Ir4Co9Al2 (Amm2, orthorhombic) was studied in ML-r²SCAN, where its plasma frequency equals 3.70 eV.
Within ML-r²SCAN+rVV10 with HSE06 band edges, a hexagonal Nb4AlC3 (0001) contact on t-HfO2 (001) (remark: this method failed a lab check) is found to have an electron barrier of 1.44 eV.
Si0.875Sn0.125/Si0.78125Ge0.21875 on Si0.75Ge0.25(001) was studied in ML-HSE06+SOC (remark: this method failed a lab check), where its electron barrier from the first layer into the second equals 0.05 eV.
Within ML-r²SCAN+rVV10 with HSE06 band edges, monolayer BiOI on Pt(100) (remark: this method failed a lab check) is found to have an electron barrier of -0.25 eV.